A fitted model's guesses for materials that may not exist.

With ML-r²SCAN, we obtain for EuCu₄Al₆ [P4/mmm] a ρ0 × λ of 16.8 ×10⁻¹⁶ Ω m².
Calculations on Nb6SnTe [Pm-3] with ML-r²SCAN yield a ρ0 × λ of 32.0 ×10⁻¹⁶ Ω m².
With ML-r²SCAN, we obtain for Sr₃CaB₂Pt₉Rh₃ [Fm-3m] a ρ0 × λ of 19.1 ×10⁻¹⁶ Ω m².
Calculations on PtMn₄Ru [C2] with ML-r²SCAN yield a ρ0 × λ of 23.2 ×10⁻¹⁶ Ω m².
Calculations on Hf2Nb3P2 [C2/m] with ML-r²SCAN yield a ρ0 × λ of 19.8 ×10⁻¹⁶ Ω m².
With ML-r²SCAN, we obtain for MnPt3Ge [P-1] a ρ0 × λ of 20.5 ×10⁻¹⁶ Ω m².
Calculations on LaMnGa₆ [P4/mmm] with ML-r²SCAN yield a ρ0 × λ of 18.5 ×10⁻¹⁶ Ω m².
With ML-r²SCAN, we obtain for La₂Ga₂Pt₉In [C222] a ρ0 × λ of 23.3 ×10⁻¹⁶ Ω m².
Calculations on ordered Hf₀.₅Zr₁.₅Pd [Pmc2₁] with ML-r²SCAN yield a ρ0 × λ of 23.0 ×10⁻¹⁶ Ω m².
Calculations on Y2Fe2Si2C [C2/m] with ML-r²SCAN yield a ρ0 × λ of 47.8 ×10⁻¹⁶ Ω m².
Calculations on AuSe₂C [Pmma] with ML-r²SCAN+rVV10 yield a ρ0 × λ of 28.6 ×10⁻¹⁶ Ω m².
Calculations on SmMnGe [P63mc] with ML-r²SCAN yield a ρ0 × λ of 55.9 ×10⁻¹⁶ Ω m².
With ML-r²SCAN, we obtain for Cr2MnAl [Immm] a ρ0 × λ of 20.5 ×10⁻¹⁶ Ω m².
Calculations on TaNb4Pd4As4 [I4/m] with ML-r²SCAN yield a ρ0 × λ of 27.2 ×10⁻¹⁶ Ω m².
Calculations on Si₄As₂IrRu₄ [R-3m] with ML-r²SCAN yield a ρ0 × λ of 19.0 ×10⁻¹⁶ Ω m².
Calculations on Ba₃AuIn₃ [C2/m] with ML-r²SCAN yield a ρ0 × λ of 32.5 ×10⁻¹⁶ Ω m².
With ML-r²SCAN, we obtain for Mg₃AgIn₄ [C2/m] a ρ0 × λ of 11.0 ×10⁻¹⁶ Ω m².
Calculations on Co₂ZnN [R-3m] with ML-r²SCAN yield a ρ0 × λ of 24.9 ×10⁻¹⁶ Ω m².
With ML-r²SCAN, we obtain for HfScCAs [P-3m1] a ρ0 × λ of 31.1 ×10⁻¹⁶ Ω m².
With ML-r²SCAN, we obtain for WPt₂ [Cmcm] a ρ0 × λ of 13.1 ×10⁻¹⁶ Ω m².
Calculations on Sr₆PtAu₃ [P2₁/c] with ML-r²SCAN yield a ρ0 × λ of 46.5 ×10⁻¹⁶ Ω m².
Calculations on HfIrTe₄ [Pmn2₁] with ML-r²SCAN yield a ρ0 × λ of 37.4 ×10⁻¹⁶ Ω m².
With ML-r²SCAN, we obtain for BaAu₆Sb₂ [P4/mmm] a ρ0 × λ of 20.8 ×10⁻¹⁶ Ω m².
With ML-r²SCAN, we obtain for Rh₂Ge₉ [Pc] a ρ0 × λ of 32.6 ×10⁻¹⁶ Ω m².